Surrogate-model predictions

| compound | symmetry | system | functional | remark | result |
|---|---|---|---|---|---|
| hexagonal BN | - | I–Nb defect pair (I_N–Nb_B) | ML-predicted HSE06 hybrid DFT | shallow levels aren't counted | ε(1+/0) − Ev 3.81 eV |
| zinc-blende Si0.5Ge0.5 | No. 216 | vacancy–Cu defect pair (V_Ge–Cu_i), alloy in an ordered configuration | ML-predicted HSE06 hybrid DFT | shallow levels aren't counted | ε(1+/0) − Ev 0.07 eV |
| monoclinic HfO2 | No. 14 | Al–As defect pair (Al_Hf–As_O) | ML-HSE06 hybrid DFT | shallow levels aren't counted | ε(4+/2+) − Ev 2.06 eV |
| zinc-blende CdTe | F-43m | Li on Cd's site next to a vacancy of Cd | estimated HSE06 hybrid DFT | shallow levels aren't counted | ε(0/1-) − Ev 0.1 eV |
| 4H-SiC | - | Be–N defect pair (Be_Si–N_i) | surrogate HSE06 hybrid DFT | shallow levels aren't counted | ε(1+/0) − Ev 0.78 eV |
| wurtzite AlN | No. 186 | As–vacancy defect pair (As_N–V_N) | ML-estimated HSE06 hybrid DFT | shallow levels aren't counted | ε(0/1-) − Ev 4.46 eV |
| A-La2O3 | - | C–Cl defect pair (C_La–Cl_O) | ML-HSE06 hybrid DFT | shallow levels aren't counted | ε(6+/4+) − Ev 0.24 eV |
| wurtzite GaN | P63mc | Be on Ga's site next to Y on Ga's site | ML-estimated HSE06 hybrid DFT | shallow levels aren't counted | ε(0/1-) − Ev 0.57 eV |
| cubic Sc2O3 | Ia-3 | Cu on Sc's site next to interstitial H | ML-HSE06 hybrid DFT | shallow levels aren't counted | ε(0/1-) − Ev 2.55 eV |
| 2H-WSe2 | - | Zr–Se defect pair (Zr_W–Se_i) | estimated HSE06 hybrid DFT | shallow levels aren't counted | ε(1-/2-) − Ev 0.61 eV |
| β-Si3N4 | - | Sc–Li defect pair (Sc_Si–Li_i) | ML-HSE06 hybrid DFT | shallow levels aren't counted | ε(0/2-) − Ev 5.16 eV |
| bixbyite In2O3 | Ia-3 | Be on In's site next to Nb on In's site | ML-estimated HSE06 hybrid DFT | shallow levels aren't counted | ε(2+/1+) − Ev 0.49 eV |